Rough figures, taken from calculations and perturbed at random.

With the approximate DFT-r2SCAN functional, the (−/2−) CTL above the VBM for C on P's site next to Mg on In's site in zinc-blende InP (F-43m) works out to about 0.31 eV.
Approximate DFT-r2SCAN | interfacial Sb occupying As or P lattice sites in the In0.5Ga0.5P/GaAs(001) heterostructure (0.78×10¹⁴ atoms/cm²) | interface segregation energy with respect to a bulk-like site in GaAs | about -0.04 eV
The approximate DFT-r2SCAN result for the interface segregation energy with respect to a bulk-like site in In0.5Al0.5As of Te in place of As or P at the interface of In0.5Al0.5As on InP(001) (1.43×10¹⁴ per cm²) is about -0.08 eV.
For the Zn0.5Hg0.5Te–Al0.5625In0.4375Sb heterointerface on Hg0.5Zn0.5Te(110), the valence band lineup (Hg0.5Zn0.5Te measured from In0.4375Al0.5625Sb) expected from approximate HSE06 with spin–orbit coupling is -0.3 eV.
Approximate DFT-r2SCAN conduction band lineup (GaAs measured from Ge) for the interface of GaAs on Ge(110): 0.04 eV.
We consider the F-N pair (F_{O}–N_{O}) in cubic yttrium(III) oxide, for which the approximate DFT-HSE06 binding energy of the complex (energy cost of separating the pair) for Fermi energy at the conduction band edge is 0.03 eV.
